Surrogate-model predictions

When Pd(111) on top of Ta3N5(011) (pseudobrookite type) is calculated with ML-r²SCAN+rVV10 (remark: this method failed its lab check), the work of separation is 1.83 J/m².

When R-3m MoB2(10-14) on P-3m1 CaMg2As2(0001) is calculated with ML-r²SCAN+rVV10 (remark: this method failed a lab check: work of separation), the work of separation is 1.53 J/m².

We ran ML-r²SCAN+rVV10 on CuAlO2(01-12) [R-3m] covered by Sr2In2O5(100) [Ima2] and found that its work of separation is 1.59 J/m².

When Cmcm HfSi2(001) on Pnma Ni2Si(101) is calculated with ML-r²SCAN+rVV10, the work of separation is 3.5 J/m².

We ran ML-r²SCAN+rVV10 on Fm-3m Na2O(110) on I-42m Cu2HgGeS4(110) and found that its work of separation is 1.12 J/m².

When LuMg(111) [Pm-3m] covered by TmIn3(100) [Pm-3m] is calculated with ML-r²SCAN+rVV10, the work of separation is 2.36 J/m².

When P63/mmc Ho(0001) on Fm-3m DyH2(111) is calculated with ML-r²SCAN+rVV10, the work of separation is 1.96 J/m².

When YB12(110) [Fm-3m] covered by TiGa3(112) [I4/mmm] is calculated with ML-r²SCAN+rVV10, the work of separation is 3.03 J/m².

When LaSn3(100) [Pm-3m] covered by LaSb(100) [Fm-3m] is calculated with ML-r²SCAN+rVV10, the work of separation is 1.42 J/m².

When Aea2 Si2CN4(100) on I-42d CdSnAs2(110) is calculated with ML-r²SCAN+rVV10, the work of separation is 0.8 J/m².

When R-3m MoB2(10-11) on P42/mnm MgF2(100) is calculated with ML-r²SCAN+rVV10 (remark: this method failed a lab check: work of separation), the work of separation is 0.84 J/m².

We ran ML-r²SCAN+rVV10 on Zn2SnO4(001) [Imma] [spinel (100)] covered by Na(100) [Im-3m] (remark: this method failed a lab check: work of separation) and found that its work of separation is 1.39 J/m².

We ran ML-r²SCAN+rVV10 on P6/mmm YSi2(11-20) on F-43m InP(111)B (remark: this method failed a lab check: work of separation) and found that its work of separation is 1.3 J/m².

We ran ML-r²SCAN+rVV10 on ZrSi2(010) [Cmcm] covered by Fe(100) [Im-3m] and found that its work of separation is 4.37 J/m².

We ran ML-r²SCAN+rVV10 on I4/mcm Mo2B(001) on P63/mmc MnAs(10-10) and found that its work of separation is 3.29 J/m².

We ran ML-r²SCAN+rVV10 on Cr(110) on top of LiF(110) (rock salt type) (remark: this method failed a lab check: a work of adhesion's change between two substrates) and found that its work of separation is 0.93 J/m².